Machine-learning estimates, not calculations

Compound & Method & Remark & Result \\
\hline
cubic PdAs2(110) deposited on tetragonal Ti5Se4(100) & surrogate r2SCAN+rVV10 & - & work per unit area to separate the interface into two free surfaces 1.09 J/m² \\
Pm-3m NdCd(100) on P4/nmm ThOTe(001) & surrogate r2SCAN+rVV10 & this method failed a lab check: work of separation & work per unit area to separate the interface into two free surfaces 1.26 J/m² \\
CuZn(110) coating on TaC(110) & surrogate r2SCAN+rVV10 & this method has passed no lab check, and failed one on pairs that react & reversible work per unit area to separate the interface into two free surfaces 3.44 J/m² \\
orthorhombic ZrSi2(001) deposited on cubic CeO2(110) & surrogate r2SCAN+rVV10 & this method failed a lab check: work of separation & work per unit area to separate the interface into two free surfaces 1.67 J/m² \\
R3m CsGeI3(11-20) on Imma NiFe2O4(100) [spinel (110)] & surrogate r2SCAN+rVV10 & - & work per unit area to separate the interface into two free surfaces 0.62 J/m² \\
Fm-3m Au(111) on R-3c InF3(10-14) & surrogate r2SCAN+rVV10 & this method failed a lab check: work of separation & work per unit area to separate the interface into two free surfaces 0.66 J/m² \\
Pnma PdGe(111) on R3m NiS(02-21) & surrogate r2SCAN+rVV10 & - & work per unit area to separate the interface into two free surfaces 1.66 J/m² \\
Al(111) coating on ZnO(11−20) & surrogate r2SCAN+rVV10 & this method failed a lab check: a work of adhesion's change between two substrates & reversible work per unit area to separate the interface into two free surfaces 1.65 J/m² \\
hexagonal TaSi2(10-10) deposited on rhombohedral NaInS2(10-14) & surrogate r2SCAN+rVV10 & this method failed a lab check: work of separation & work per unit area to separate the interface into two free surfaces 1.4 J/m² \\
P4/mmm FePt(100) on P6/mmm ZrB2(0001) & surrogate r2SCAN+rVV10 & - & work per unit area to separate the interface into two free surfaces 4.95 J/m² \\
cubic VRh3(110) deposited on hexagonal NdGa2(0001) & surrogate r2SCAN+rVV10 & - & work per unit area to separate the interface into two free surfaces 4.2 J/m² \\
Fm-3m Co2MnGe(100) on Cmcm LaRh(111) & surrogate r2SCAN+rVV10 & - & work per unit area to separate the interface into two free surfaces 3.22 J/m² \\
monoclinic AlGa3N4(010) [wurtzite (11-20)] deposited on monoclinic YTaO4(001) & surrogate r2SCAN+rVV10 & - & work per unit area to separate the interface into two free surfaces 2.55 J/m² \\
cubic Pt(100) deposited on tetragonal MnPt(110) & surrogate r2SCAN+rVV10 & - & work per unit area to separate the interface into two free surfaces 4.54 J/m² \\
Pm-3m RuAl(111) on Fm-3m Ag(110) & surrogate r2SCAN+rVV10 & - & work per unit area to separate the interface into two free surfaces 2.69 J/m² \\
orthorhombic V6Si5(010) deposited on orthorhombic BaPd(010) & surrogate r2SCAN+rVV10 & - & work per unit area to separate the interface into two free surfaces 1.5 J/m² \\